{"compound": "Hg3ZnS4", "space_group": "#63", "method": "ML-r2SCAN", "hole density of states mass [m_e]": 1.25}
{"compound": "Rb2K3AuP2", "space_group": "#194", "method": "ML-r²SCAN+rVV10", "hole density of states mass [m_e]": 6.1}
{"compound": "Mg2In4TePd2Se4S8", "space_group": "Imma", "method": "ML-r2SCAN", "hole density of states mass [m_e]": 3.06}
{"compound": "potassium hexafluororhenate(IV)", "space_group": "#14", "method": "ML-r²SCAN+rVV10", "hole density of states mass [m_e]": 21.5}
{"compound": "Cu2In2Hf3Se8", "space_group": "#12", "method": "ML-r2SCAN", "hole density of states mass [m_e]": 1.01}
{"compound": "Sr6Gd2YInN8", "space_group": "C222", "method": "ML-r2SCAN", "hole density of states mass [m_e]": 1.38}
{"compound": "H3C2SN2F3", "space_group": "P63/mcm", "method": "ML-r²SCAN+rVV10", "hole density of states mass [m_e]": 5.7}
{"compound": "Be2(BO3)Br", "space_group": "#167", "method": "ML-r2SCAN", "hole density of states mass [m_e]": 6.6}
{"compound": "Rh2TeO6", "space_group": "#58", "method": "ML-r2SCAN", "hole density of states mass [m_e]": 5.6}
{"compound": "Cs2GeSeO6", "space_group": "#146", "method": "ML-r2SCAN", "hole density of states mass [m_e]": 22.2}
{"compound": "RbScV2O7", "space_group": "#5", "method": "ML-r2SCAN", "hole density of states mass [m_e]": 6.4}
{"compound": "C13H14Br2", "space_group": "P-1", "method": "ML-r²SCAN+rVV10", "hole density of states mass [m_e]": 7.2}
{"compound": "RaAs2S4", "space_group": "#9", "method": "ML-r²SCAN+rVV10", "hole density of states mass [m_e]": 3.23}
{"compound": "SrLi4SnPb2Cl12", "space_group": "#2", "method": "ML-r²SCAN+rVV10", "hole density of states mass [m_e]": 2.95}
{"compound": "CaY2In2O7", "space_group": "#136", "method": "ML-r2SCAN", "hole density of states mass [m_e]": 3.06}
{"compound": "Cs3TiTe8", "space_group": "I-42m", "method": "ML-r²SCAN+rVV10", "hole density of states mass [m_e]": 1.82}
{"compound": "Se12H16Ca5S2N28O2", "space_group": "#2", "method": "ML-r²SCAN+rVV10", "hole density of states mass [m_e]": 6.2}
{"compound": "GdBiS2I2", "space_group": "#25", "method": "ML-r²SCAN+rVV10", "hole density of states mass [m_e]": 1.57}
{"compound": "CaGeF4", "space_group": "P4/mmm", "method": "ML-r2SCAN", "hole density of states mass [m_e]": 4.3}
{"compound": "LuPO4", "space_group": "P2/c", "method": "ML-r²SCAN+U", "hole density of states mass [m_e]": 5.1}
{"compound": "Li3Ca4Bi3I5Br9", "space_group": "P-3m1", "method": "ML-r²SCAN+rVV10", "hole density of states mass [m_e]": 2.43}
{"compound": "Y2BiRuO8", "space_group": "Cmmm", "method": "ML-r2SCAN", "hole density of states mass [m_e]": 10.1}
{"compound": "Sr2Ca(NO3)F5", "space_group": "#14", "method": "ML-r²SCAN+U", "hole density of states mass [m_e]": 17.8}
{"compound": "KCu2IrSe4", "space_group": "#4", "method": "ML-r2SCAN", "hole density of states mass [m_e]": 2.83}